Estimates, from a fitted model

# ML-estimated index of refraction; ML-estimated bulk modulus B [gigapascals]; ML-estimated formation enthalpy [eV/atom]; ML-estimated volume per atom [Å³]; ML-estimated melting temperature [kelvin]
ZnC4O2N2H6Cl2 | 1.63, 15, -0.49, 11.9, 506
Ba₂Nd₄CuSnO₁₀ | 2.15, 120, -3.06, 15.0, 1914
K₃MgC₂ClO₆ | 1.53, 39, -2.15, 15.6, 1066
orthorhombic SrSiMnO₄ (Pnma, no. 62) | 1.72, 100, -3.02, 13.2, 1672
CsAuI₄ | 1.99, 11, -0.66, 43, 644
Ti₃Br₁₃Cl | 2.04, 7.7, -1.26, 34, 343